Estimates for ideal, clean interfaces

Fm-3m SrO(100) on P-3m1 Ge2Sb2Te5(0001) was studied in ML-estimated r2SCAN+rVV10, where its W_sep equals 0.37 J/m^2.

spinel MgSc2S4(110) deposited on rhombohedral LaAlO3(11-20) was studied in ML-estimated r2SCAN+rVV10, where its W_sep equals 1.51 J/m^2.

hexagonal Be(0001) deposited on cubic TiIr3(100) was studied in ML-estimated r2SCAN+rVV10, where its W_sep equals 5.22 J/m^2.

TaN(10-11) (P-6m2) deposited on L12 HfIr3(110) was studied in ML-estimated r2SCAN+rVV10, where its W_sep equals 5.65 J/m^2.

Within ML-estimated r2SCAN+rVV10, MAX-phase Zr2InN(0001) deposited on orthorhombic Cu3Sn(100) is found to have a W_sep of 3.39 J/m^2.

Within ML-estimated r2SCAN+rVV10, tetragonal FePd(101) deposited on tetragonal HfH2(101) is found to have a W_sep of 2.92 J/m^2.

Within ML-estimated r2SCAN+rVV10, Im-3m Ta(110) on P63/mmc Co(0001) is found to have a W_sep of 4.91 J/m^2.

hexagonal AuSn(0001) deposited on tetragonal BiOF(001) was studied in ML-estimated r2SCAN+rVV10 (remark: this method failed a lab check: work of separation), where its W_sep equals 0.34 J/m^2.

Within ML-estimated r2SCAN+rVV10, orthorhombic Pd2B(010) deposited on tetragonal Nb5Si3(110) is found to have a W_sep of 3.83 J/m^2.

Fd-3m Ge(111) on P6322 BaAl2O4(0001) was studied in ML-estimated r2SCAN+rVV10, where its W_sep equals 1.02 J/m^2.

Within ML-estimated r2SCAN+rVV10, tetragonal TaP(001) deposited on hexagonal MoS2(0001) (remark: this method failed a lab check: work of separation) is found to have a W_sep of 2.2 J/m^2.

Within ML-estimated r2SCAN+rVV10, P42/ncm AuBr(001) on P42/mnm FeGa3(001) is found to have a W_sep of 0.41 J/m^2.

Td-WTe2(001) deposited on cubic HoTl(100) was studied in ML-estimated r2SCAN+rVV10, where its W_sep equals 1.58 J/m^2.

Within ML-estimated r2SCAN+rVV10, the HfSi2(111)/Ta(110) interface (remark: this method has passed no lab check, and failed one on pairs that react) is found to have a W_sep of 4.17 J/m^2.

Within ML-estimated r2SCAN+rVV10, tetragonal Nb5Ge3(110) deposited on TaN(11-20) (P-6m2) is found to have a W_sep of 4.03 J/m^2.

hexagonal Nb3Te4(10-10) deposited on half-Heusler NbFeSb(110) was studied in ML-estimated r2SCAN+rVV10 (remark: this method failed a lab check: work of separation), where its W_sep equals 1.63 J/m^2.

Within ML-estimated r2SCAN+rVV10, CsCl-type SmRh(110) deposited on c-BN(110) (remark: this method failed a lab check: work of separation) is found to have a W_sep of 1.87 J/m^2.

Within ML-estimated r2SCAN+rVV10, Y(0001) on Ga2O3(0001) (corundum structure) (remark: this method failed a lab check: a work of adhesion's change between two substrates) is found to have a W_sep of 3.01 J/m^2.

Within ML-estimated r2SCAN+rVV10, tetragonal Ta2Ni(110) deposited on cubic RbH(110) (remark: this method failed a lab check: work of separation) is found to have a W_sep of 1.58 J/m^2.

cubic ScPd3(110) deposited on fcc Au(110) was studied in ML-estimated r2SCAN+rVV10, where its W_sep equals 3.76 J/m^2.

Within ML-estimated r2SCAN+rVV10, L10 MnPt(110) deposited on fcc Cu(111) is found to have a W_sep of 3.34 J/m^2.

the CdF2(110)/Pd(111) interface was studied in ML-estimated r2SCAN+rVV10 (remark: this method failed a lab check: a work of adhesion's change between two substrates), where its W_sep equals 1.1 J/m^2.

Within ML-estimated r2SCAN+rVV10, tetragonal FePt(101) deposited on InSe(0001) (P63/mmc) (remark: this method failed a lab check: work of separation) is found to have a W_sep of 0.7 J/m^2.

Fm-3m Ag(100) on Im-3m W(110) was studied in ML-estimated r2SCAN+rVV10, where its W_sep equals 3.1 J/m^2.